Machine-learning estimates for real and hypothetical materials (not simulated directly).

Crystal, Theory, Remark, Formation energy [eV/atom]
amorphous Zr37Al35Mg28 oxide, ML-r²SCAN+rVV10, a learned potential made the glass, -3.3
amorphous Si89B11 at 2.429 g/cm³, ML-r²SCAN+rVV10, a learned potential made the glass, 0.3
a-Co₄₃Fe₃₆Nb₆P₁₅, ML-DFT (r2SCAN), a learned potential made the glass, -0.1
a-Y₇₁Zr₁₈Ni₁₁, ML-DFT (r2SCAN), a learned potential made the glass, 0.1